# Predictions of a model fitted to DFT (not simulated directly)

tugarinovite-structured WO2(100) covered by NiAl(110) | ML-r2SCAN+rVV10 (remark: this method failed a lab check) | work of separation 1.71 J/m²
VNiCuZn (space group P4mm), Ni_Cu–Cu_Ni double antisite, charge: 0 | ML-r2SCAN | energy to exchange two nearby atoms -0.10 eV
Sc2PdZn3Al4 (space group P-4m2) | ML-r2SCAN | plasma frequency 4.84 eV
Ti2RhIrAs2 (space group Pm), Ge substituting for As (Ge(As)) | ML-HSE06 (remark: further charges may be stable) | transition level above valence band (0/-1) 0.01 eV
Al4AgBAs4N4 (space group I-43m) | ML-r2SCAN | estimated band gap 0.27 eV
Pb3Fe3Ge2SbO14 (space group P321) | ML-r2SCAN (remark: without LO-TO splitting) | highest zone-center phonon frequency 822 cm-1
GaN with an a-Hf0.9Ba0.1O1.9 overlayer | ML-r2SCAN with hybrid band edges (remark: a learned potential made the glass; this method failed a lab check) | electron barrier 1.98 eV
melt-quenched amorphous Al0.45Y0.35Si0.2O1.6 | ML-r2SCAN (remark: a learned potential made the glass) | formation energy -3.34 eV/atom
Ba2CaO3 (space group C2/m), at 300 K | ML-r2SCAN | isotopically pure lattice thermal conductivity 2.07 W/(m K)
calcium hexaboride-structured YB6(111) covered by AgMg(110) | ML-r2SCAN+rVV10 (remark: this method failed a lab check) | work of separation 1.45 J/m²
KBaAlF6 (space group P-31c), Ba antisite on the K site (Ba(K)) | ML-HSE06 (remark: further charges may be stable) | transition level above valence band (0/-1) 8.54 eV
Sr2InAlS5 (space group Cmc2_1) | ML-r2SCAN+rVV10 | mean electron effective mass 0.50 m_e